Q: What does ML-r²SCAN give for rhombohedral Mg3WO6 (#148)?
A: The predicted band gap is 3.72 eV.

Task: estimate the ML-PBEsol result for CaZrSb2 (R-3m).
Answer: predicted band gap 0.00 eV

Task: estimate the ML-r²SCAN result for Na14Mg2S9 (P-3).
Answer: predicted band gap 2.97 eV

Task: estimate the ML-r²SCAN result for CaYZnIn (P4mm).
Answer: predicted band gap 0.00 eV

Task: estimate the ML-r²SCAN result for rhombohedral Ag2BaSe2 (#166).
Answer: predicted band gap 1.03 eV

Task: estimate the ML-r²SCAN result for rhombohedral RuBe2H6 (#148).
Answer: predicted band gap 3.61 eV

Q: What does ML-r²SCAN give for Y6Nb6ZnFe7Sn2 (P-62m)?
A: The predicted band gap is 0.00 eV.

Task: estimate the ML-r²SCAN+rVV10 result for LiTbS2 (R-3m) (remark: 4f levels left out).
Answer: predicted band gap 2.23 eV

Q: What does ML-r²SCAN give for orthorhombic Sr5TaFeCo2Ag2 (#23)?
A: The predicted band gap is 0.00 eV.

Q: What does ML-r²SCAN give for double perovskite Ca3ReO6?
A: The predicted band gap is 0.06 eV.

Q: What does ML-r²SCAN give for La2CoAgSi (P4/mmm)?
A: The predicted band gap is 0.00 eV.

Task: estimate the ML-r²SCAN result for orthorhombic CsLaSmGa9 (#73) (remark: 4f levels left out).
Answer: predicted band gap 0.00 eV

Task: estimate the ML-PBEsol result for hexagonal ZrTh36Ge17N18 (#187).
Answer: predicted band gap 0.00 eV

Task: estimate the ML-r²SCAN result for tetragonal PbVCuO4 (#107).
Answer: predicted band gap 0.62 eV

Q: What does ML-r²SCAN give for tetragonal Ti2FeRu5B2 (#127)?
A: The predicted band gap is 0.00 eV.

Q: What does ML-r²SCAN give for cubic NiSi26C27 (#216)?
A: The predicted band gap is 0.00 eV.